Machine-learning estimates, not calculations

We ran ML-estimated HSE on the chromium–beryllium complex (Cr_i–Be_Si) in 4H-SiC and found that its binding energy (positive if they attract) (Be_Si(-1) + Cr_i(+1) → Be_Si–Cr_i(0)) is 3.19 eV.
We ran ML-estimated HSE on the fluorine–beryllium complex (F_i–Be_i) in monoclinic HfO2 and found that its binding energy (positive if they attract) (Be_i(0) + F_i(-1) → Be_i–F_i(-1)) is 0.34 eV.
We ran estimated HSE on the vacancy–zinc complex (VO–ZnZr) in monoclinic ZrO2 (#14) and found that its binding energy (positive if they attract) (Zn_Zr(-2) + v_O(0) → Zn_Zr–v_O(-2)) is 0.89 eV.
When Ge on Si's site next to interstitial Cu in alpha-quartz SiO2 (P3221) is calculated with estimated HSE, the binding energy (positive if they attract) (Ge_Si(0) + Cu_i(-1) → Ge_Si–Cu_i(-1)) is 1.75 eV.
When S on O's site next to a vacancy of Al in α-Al2O3 (R-3c) is calculated with ML-estimated HSE (remark: shallow levels aren't counted), the transition level above valence band (+4/+3) is 0.5 eV.
We ran ML-HSE on the nitrogen–beryllium complex (N_i–Be_Ga) in wurtzite GaN (#186) and found that its binding energy (positive if they attract) (between neutral defects) is 3.18 eV.
When the beryllium–beryllium complex (BeZr–BeHf) in ordered Hf0.5Zr0.5O2 (#7) (modeled as an ordered alloy) is calculated with ML-estimated HSE, the binding energy (positive if they attract) (Fermi level at the host's own trapped hole's level) is 1.17 eV.